Surrogate-model predictions

{"compound": "Fm-3m PrH2(110)/Pm-3n V3Si(110)", "method": "ML-predicted r2SCAN+rVV10", "ideal work of separation (W_sep) [J m-2]": 2.68}
{"compound": "P6_3/mmc Tl(10-10)/Fm-3m LaMg3(110)", "method": "ML-predicted r2SCAN+rVV10", "ideal work of separation (W_sep) [J m-2]": 1.37}
{"compound": "P-4m2 AlGaAs2(001) [zincblende (100)]/P4/nmm ThOTe(001)", "method": "ML-predicted r2SCAN+rVV10", "ideal work of separation (W_sep) [J m-2]": 0.51}
{"compound": "Fm-3m LiH(100)/R3m MoS2(0001)", "method": "ML-predicted r2SCAN+rVV10", "ideal work of separation (W_sep) [J m-2]": 0.39}
{"compound": "film of Rh(111) on CoSi2(111)", "method": "ML-predicted r2SCAN+rVV10", "remark": "this method has passed no lab check, and failed one on pairs that react", "separation work [J m-2]": 4.66}
{"compound": "Im-3m Cr(100)/Fd-3m ZrMo2(110)", "method": "ML-predicted r2SCAN+rVV10", "ideal work of separation (W_sep) [J m-2]": 3.86}
{"compound": "Pm-3m TmTl(100)/Fddd TiSi2(111)", "method": "ML-predicted r2SCAN+rVV10", "ideal work of separation (W_sep) [J m-2]": 2.91}
{"compound": "Pnma Sb2S3(100)/P-4m2 InGaP2(100) [zincblende (110)]", "method": "ML-predicted r2SCAN+rVV10", "ideal work of separation (W_sep) [J m-2]": 0.39}
{"compound": "Im-3m Na(100) on R-3 CaSnO3(10-14)", "method": "ML-predicted r2SCAN+rVV10", "remark": "this method failed a lab check: work of separation", "ideal work of separation (W_sep) [J m-2]": 0.94}
{"compound": "Pm-3m ThTe(110)/F-43m BeTe(100)", "method": "ML-predicted r2SCAN+rVV10", "remark": "this method failed a lab check: work of separation", "ideal work of separation (W_sep) [J m-2]": 1.25}
{"compound": "P6222 TaGe2(10-11) on I4/mmm TiAl3(112)", "method": "ML-predicted r2SCAN+rVV10", "ideal work of separation (W_sep) [J m-2]": 2.66}
{"compound": "Imm2 Cu2SnTe3(010)/P4mm BaTiO3(210)", "method": "ML-predicted r2SCAN+rVV10", "remark": "this method failed a lab check: work of separation", "ideal work of separation (W_sep) [J m-2]": 0.62}
{"compound": "P6/mmm YCo5(0001) on P3121 GeO2(10-10)", "method": "ML-predicted r2SCAN+rVV10", "remark": "this method failed a lab check: work of separation", "ideal work of separation (W_sep) [J m-2]": 3.29}
{"compound": "P4/nmm TaMoN(001)/Fd-3m PrMg2(100)", "method": "ML-predicted r2SCAN+rVV10", "ideal work of separation (W_sep) [J m-2]": 1.99}
{"compound": "P6/mmm YSi2(10-11)/Fm-3m Pt(110)", "method": "ML-predicted r2SCAN+rVV10", "ideal work of separation (W_sep) [J m-2]": 4.56}
{"compound": "film of Ca(111) on SrO-terminated SrTiO3(001)", "method": "ML-predicted r2SCAN+rVV10", "remark": "this method failed a lab check: a work of adhesion's change between two substrates", "separation work [J m-2]": 0.62}
{"compound": "Cmcm HfSi2(010)/Fm-3m MgS(100)", "method": "ML-predicted r2SCAN+rVV10", "remark": "this method failed a lab check: work of separation", "ideal work of separation (W_sep) [J m-2]": 1.84}
{"compound": "I4_1/amd YSi2(103)/Pmc2_1 ScAlN2(010) [wurtzite (10-10)]", "method": "ML-predicted r2SCAN+rVV10", "remark": "this method failed a lab check: work of separation", "ideal work of separation (W_sep) [J m-2]": 1.63}
{"compound": "R-3m Ba2NF(0001)/P6_3mc CdS(0001)A", "method": "ML-predicted r2SCAN+rVV10", "ideal work of separation (W_sep) [J m-2]": 0.92}
{"compound": "I4/mmm WSi2(001)/Pm-3m MgPd(111)", "method": "ML-predicted r2SCAN+rVV10", "ideal work of separation (W_sep) [J m-2]": 3.38}
{"compound": "P4/nmm ZrSiS(001)/Im-3m Cs(100)", "method": "ML-predicted r2SCAN+rVV10", "ideal work of separation (W_sep) [J m-2]": 0.78}
{"compound": "Pm-3m TmAu(111)/Pm-3m BaSnO3(110)", "method": "ML-predicted r2SCAN+rVV10", "remark": "this method failed a lab check: work of separation", "ideal work of separation (W_sep) [J m-2]": 2.83}
{"compound": "P-3m1 MgI2(0001)/P-31m PbSb2O6(10-11)", "method": "ML-predicted r2SCAN+rVV10", "ideal work of separation (W_sep) [J m-2]": 0.25}
{"compound": "Fm-3m NiSi2(110)/Cmcm NiB(111)", "method": "ML-predicted r2SCAN+rVV10", "ideal work of separation (W_sep) [J m-2]": 2.56}
{"compound": "P6/mmm YSi2(10-10)/I4_1/amd TiO2(112)", "method": "ML-predicted r2SCAN+rVV10", "remark": "this method failed a lab check: work of separation", "ideal work of separation (W_sep) [J m-2]": 0.76}
{"compound": "Fm-3m ScB12(100) on Fm-3m Cu(111)", "method": "ML-predicted r2SCAN+rVV10", "ideal work of separation (W_sep) [J m-2]": 2.93}
{"compound": "Pm-3m Sc3InN(100)/Pnma TiSi(001)", "method": "ML-predicted r2SCAN+rVV10", "ideal work of separation (W_sep) [J m-2]": 2.69}
{"compound": "Fm-3m TiC(100)/Pm-3m LaSn3(100)", "method": "ML-predicted r2SCAN+rVV10", "ideal work of separation (W_sep) [J m-2]": 1.59}
{"compound": "P4/mmm TaRu(101)/Fm-3m Pb(111)", "method": "ML-predicted r2SCAN+rVV10", "ideal work of separation (W_sep) [J m-2]": 2.35}
{"compound": "Pca2_1 ZrO2(100)/Pnma La2TiO5(100)", "method": "ML-predicted r2SCAN+rVV10", "ideal work of separation (W_sep) [J m-2]": 1.89}
{"compound": "Fm-3m Cu(110) on I4/mmm MoSi2(101)", "method": "ML-predicted r2SCAN+rVV10", "ideal work of separation (W_sep) [J m-2]": 3.27}
{"compound": "Pnma Cr3C2(101)/Fm-3m Cu(100)", "method": "ML-predicted r2SCAN+rVV10", "ideal work of separation (W_sep) [J m-2]": 3.4}